These notes report only estimates from a machine-learned model of what the named methods would give, not calculations or measurements. Some random noise has been added.

Density functional theory with ML-HSE06 hybrid DFT puts the complex binding energy (energy released on pairing) for neutral defects for an interstitial Pt atom neighboring an interstitial Mo atom (Ptᵢ–Moᵢ) in cubic Sc₂O₃ (Ia3̄) at 1.40 eV.
The ML-r2SCAN meta-GGA result for the best-site segregation energy (interface minus semiconductor interior) of Mg at a site normally held by Si at the interface between HfGe and Si(100) (remark: an idealized interface) is -3.3 eV.
With exchange and correlation described by ML-r2SCAN meta-GGA, the interfacial dopant segregation energy for Bi at a site normally held by Ge at the junction of CaSi and Ge(110) (remark: an idealized interface) is -1.06 eV.
Here the relaxed film-substrate work of separation for the K(110)/WSi₂(001) junction incorporating 2.33 ML of O (remark: not checked against measurements) is given by ML-r2SCAN meta-GGA as about 2.15 J/m².
In the ML-r2SCAN meta-GGA description of Sn(100) bonded to HfSi₂(111) with 7.0 atoms of O per square nanometre in between (remark: not checked against measurements), the work of adhesion (energy per area to part the interface into relaxed surfaces, leaving the impurity where the energy is lower) is 0.37 J/m².
ML-HSE06 hybrid DFT puts the binding energy (positive if they attract) (between neutral defects) for the Zr(La)-S(O) associate in hexagonal lanthana (P-3m1) at about 0.40 eV.
Based on ML-r2SCAN meta-GGA, the interfacial dopant segregation energy for Bi on a host lattice site in the interfacial region of Sc₀.₉Hf₀.₁O₁.₅₅/Si(100) (remark: an idealized interface; a learned potential made the glass) is estimated at about -0.42 eV.
